TbSc3Se6 (P21/m), Mg on Sc's site by ML-r²SCAN with HSE06 band edges (remark: further charges may be stable; 4f levels left out) -> E(0/−) - E_VBM 0.00 eV
La3AlO6 (Cmc21), La vacancy by ML-r²SCAN with HSE06 band edges (remark: further charges may be stable) -> E(0/−) - E_VBM 1.42 eV
C3H5N2NaO4S (P2_1/c, no. 14), H-site vacancy (V_H) by ML-r²SCAN with HSE06 band edges (remark: further charges may be stable) -> E(0/−) - E_VBM 2.97 eV
Li8N2Te (I4_1md, no. 109), substitutional F on the Te site (F_Te) by ML-DD-RSH-CAM (remark: further charges may be stable) -> E(0/−) - E_VBM 2.82 eV
In2LiSbTe2 (I-4m2, no. 119), Te-site vacancy (V_Te) by ML-r²SCAN+rVV10 with HSE06 band edges (remark: further charges may be stable) -> E(0/−) - E_VBM 1.04 eV
CuBSe2 (Pna21), As on Se's site by ML-r²SCAN with HSE06 band edges (remark: further charges may be stable) -> E(0/−) - E_VBM 0.50 eV
Zn2HgO3 (R-3m, no. 166), substitutional Li on the Hg site (Li_Hg) by ML-DD-RSH-CAM (remark: further charges may be stable) -> E(0/−) - E_VBM 1.10 eV
ZnHg2S3 (Cc, no. 9), substitutional Fe on the Hg site (Fe_Hg) by ML-r²SCAN with HSE06 band edges (remark: further charges may be stable) -> E(0/−) - E_VBM 1.69 eV
PtZnLa2O6 (P2_1/c, no. 14), substitutional F on the O site (F_O) by ML-DD-RSH-CAM (remark: further charges may be stable) -> E(0/−) - E_VBM 3.04 eV
lanthanum fluoride (Pnma, no. 62), interstitial F (F_i) by ML-r²SCAN with HSE06 band edges (remark: further charges may be stable) -> E(0/−) - E_VBM 2.47 eV
AlScTe3 (Cc, no. 9), substitutional In on the Sc site (In_Sc) by ML-hybrid DFT (HSE06) (remark: further charges may be stable) -> E(0/−) - E_VBM 1.55 eV
Bi2Mg2Ba (P-3m1, no. 164), substitutional K on the Ba site (K_Ba) by ML-r²SCAN+rVV10 with HSE06 band edges (remark: further charges may be stable) -> E(0/−) - E_VBM 0.01 eV